# Values estimated by a neural network

In2Te3 [Cc], interstitial In, in the growth that favours it most
functional: ML-r2SCAN+rVV10 with HSE06 band edges
remark: further charges may be stable
defect formation energy ΔHD,q (q = -1, EF = EV): 3.21 eV

Mg5O4S [Immm], substitutional iron on the magnesium site (Fe(Mg)), in the growth that favours it most
functional: ML-r2SCAN with HSE06 band edges
remark: further charges may be stable
defect formation energy ΔHD,q (q = -1, EF = EV): 5.25 eV

CaBi2HfO6 [R3], substitutional vanadium on the calcium site, in the growth that favours it most
functional: ML-r2SCAN with HSE06 band edges
remark: further charges may be stable
defect formation energy ΔHD,q (q = -1, EF = EV): 4.94 eV

AgTi2(PO4)3 [R-3c], Ag on P's site, in the growth that favours it most
functional: ML-r2SCAN with HSE06 band edges
remark: further charges may be stable
defect formation energy ΔHD,q (q = -1, EF = EV): 6.01 eV

Hf2RuPdSb2 [I-42d], substitutional iron on the antimony site (Fe(Sb)), in the growth that favours it most
functional: ML-r2SCAN with HSE06 band edges
remark: further charges may be stable
defect formation energy ΔHD,q (q = -1, EF = EV): 3.62 eV

Cr6SnSe10O [Fdd2], substitutional aluminum on the tin site (Al(Sn)), in the growth that favours it most
functional: ML-r2SCAN+rVV10 with HSE06 band edges
remark: further charges may be stable
defect formation energy ΔHD,q (q = -1, EF = EV): 0.88 eV

NaInSiS4 [I-4], substitutional nitrogen on the sulfur site (N(S)), in the growth that favours it most
functional: ML-r2SCAN with HSE06 band edges
remark: further charges may be stable
defect formation energy ΔHD,q (q = -1, EF = EV): 4.60 eV

Zn2Si2As3P [C2], substitutional germanium on the phosphorus site (Ge(P)), in the growth that favours it most
functional: ML-r2SCAN with HSE06 band edges
remark: further charges may be stable
defect formation energy ΔHD,q (q = -1, EF = EV): 1.49 eV

chalcopyrite MgSnP2, hydrogen interstitial defect (H(i)), in the growth that favours it most
functional: ML-r2SCAN with HSE06 band edges
remark: further charges may be stable
defect formation energy ΔHD,q (q = -1, EF = EV): 3.41 eV

Zn3BeS4 [I-42m], substitutional neodymium on the zinc site (Nd(Zn)), in the growth that favours it most
functional: ML-r2SCAN with HSE06 band edges
remark: further charges may be stable
defect formation energy ΔHD,q (q = -1, EF = EV): 6.83 eV

DySe2 [C2/m], substitutional fluorine on the selenium site (F(Se)), in the growth that favours it most
functional: ML-r2SCAN with HSE06 band edges
remark: further charges may be stable
defect formation energy ΔHD,q (q = -1, EF = EV): 2.07 eV

Zn2TeSe [R3m], Sn on Se's site, in the growth that favours it most
functional: ML-r2SCAN+rVV10 with HSE06 band edges
remark: further charges may be stable
defect formation energy ΔHD,q (q = -1, EF = EV): 2.66 eV

ZrS2 [P-3m1], substitutional fluorine on the sulfur site (F(S)), in the growth that favours it most
functional: ML-r2SCAN+rVV10 with HSE06 band edges
remark: further charges may be stable
defect formation energy ΔHD,q (q = -1, EF = EV): 3.25 eV

CaYAgTeSe2 [Cmcm], substitutional nitrogen on the tellurium site (N(Te)), in the growth that favours it most
functional: ML-r2SCAN+rVV10 with HSE06 band edges
remark: further charges may be stable
defect formation energy ΔHD,q (q = -1, EF = EV): 3.68 eV

wurtz-stannite Cu2MgSiS4, substitutional tin on the copper site (Sn(Cu)), in the growth that favours it most
functional: ML-r2SCAN with HSE06 band edges
remark: further charges may be stable
defect formation energy ΔHD,q (q = -1, EF = EV): 4.88 eV

BaAg2SnTeS3 [P1], silver vacancy (V(Ag)), in the growth that favours it most
functional: ML-r2SCAN+rVV10 with HSE06 band edges
remark: further charges may be stable
defect formation energy ΔHD,q (q = -1, EF = EV): 0.41 eV

BaLa2ZnO5 [I4/mcm], Zr on La's site, in the growth that favours it most
functional: ML-r2SCAN with HSE06 band edges
remark: further charges may be stable
defect formation energy ΔHD,q (q = -1, EF = EV): 7.24 eV

Cu2CdGeTe2S2 [C2], substitutional lithium on the cadmium site (Li(Cd)), in the growth that favours it most
functional: ML-r2SCAN with HSE06 band edges
remark: further charges may be stable
defect formation energy ΔHD,q (q = -1, EF = EV): 0.65 eV

Sr3Cd2Cu2As4 [P-3m1], copper vacancy (V(Cu)), in the growth that favours it most
functional: ML-r2SCAN with HSE06 band edges
remark: further charges may be stable
defect formation energy ΔHD,q (q = -1, EF = EV): 0.08 eV

K2ZnTiSe4 [I-42m], substitutional aluminum on the titanium site (Al(Ti)), in the growth that favours it most
functional: ML-r2SCAN with HSE06 band edges
remark: further charges may be stable
defect formation energy ΔHD,q (q = -1, EF = EV): 1.43 eV

Nd2O3 [Ia-3], interstitial O, in the growth that favours it most
functional: ML-r2SCAN with HSE06 band edges
remark: further charges may be stable
defect formation energy ΔHD,q (q = -1, EF = EV): 3.55 eV

Ba3(TaO4)2 [R-3m], interstitial O, in the growth that favours it most
functional: ML-r2SCAN with HSE06 band edges
remark: further charges may be stable
defect formation energy ΔHD,q (q = -1, EF = EV): 4.76 eV

AgGa5S8 [F-43m], interstitial S, in the growth that favours it most
functional: ML-r2SCAN with HSE06 band edges
remark: further charges may be stable
defect formation energy ΔHD,q (q = -1, EF = EV): 3.86 eV

ZnIn2SnP4 [I-42m], Mn on Zn's site, in the growth that favours it most
functional: ML-r2SCAN with HSE06 band edges
remark: further charges may be stable
defect formation energy ΔHD,q (q = -1, EF = EV): 2.13 eV

MgCd3Te4 [P-43m], Al on Mg's site, in the growth that favours it most
functional: ML-r2SCAN+rVV10 with HSE06 band edges
remark: further charges may be stable
defect formation energy ΔHD,q (q = -1, EF = EV): 3.48 eV

LaY7O12 [C2/c], substitutional nitrogen on the oxygen site (N(O)), in the growth that favours it most
functional: ML-r2SCAN with HSE06 band edges
remark: further charges may be stable
defect formation energy ΔHD,q (q = -1, EF = EV): 4.37 eV

LaAl2P3 [P21/m], aluminum vacancy (V(Al)), in the growth that favours it most
functional: ML-r2SCAN with HSE06 band edges
remark: further charges may be stable
defect formation energy ΔHD,q (q = -1, EF = EV): 2.74 eV

GaAl2P3 [Cc], substitutional magnesium on the gallium site (Mg(Ga)), in the growth that favours it most
functional: ML-r2SCAN with HSE06 band edges
remark: further charges may be stable
defect formation energy ΔHD,q (q = -1, EF = EV): 1.78 eV

GeS2 [P42/nmc], O on S's site, in the growth that favours it most
functional: ML-r2SCAN+rVV10 with HSE06 band edges
remark: further charges may be stable
defect formation energy ΔHD,q (q = -1, EF = EV): 3.07 eV

Er3CuSnS7 [P63], substitutional vanadium on the tin site, in the growth that favours it most
functional: ML-r2SCAN with HSE06 band edges
remark: further charges may be stable
defect formation energy ΔHD,q (q = -1, EF = EV): 2.49 eV

SrZn2Ti2O7 [Cmcm], zinc on the strontium site (Zn(Sr)), in the growth that favours it most
functional: ML-r2SCAN with HSE06 band edges
remark: further charges may be stable
defect formation energy ΔHD,q (q = -1, EF = EV): 5.38 eV

AgZnAlTe3 [Cm], zinc on the silver site (Zn(Ag)), in the growth that favours it most
functional: ML-r2SCAN+rVV10 with HSE06 band edges
remark: further charges may be stable
defect formation energy ΔHD,q (q = -1, EF = EV): 2.85 eV